# Surrogate-model predictions for materials that may not exist (not first-principles results)

* Fe3Cu19Sn16Au4 (I4/mmm): ML-DFT (r2SCAN) Drude plasma frequency 4.08 eV
* amorphous tantalum titanium germanium oxide (Ti/(Ta+Ti+Ge) = 0.15, Ge/(Ta+Ti+Ge) = 0.12): ML-r2SCAN+rVV10 (remark: a learned potential made the glass) mass density 6.69 g/cm^3
* ordered FeGe0.2Si0.8 (#164): ML-DFT (r2SCAN) estimated E_g 0.00 eV
* AgBi2InTe5 (#36): ML-hybrid DFT (HSE06) estimated E_g 0.86 eV